Estimated by a model fitted to DFT

ML-estimated r2SCAN+rVV10 gives cubic V3Ge (100) on P-Ti3AlC (100) a W_sep of 3.52 J m-2.
ML-estimated r2SCAN+rVV10 gives Pm-3m Ba3SnO(100) on Amm2 BaTiO3(010) (remark: this method failed a lab check: work of separation) a W_sep of 1.24 J m-2.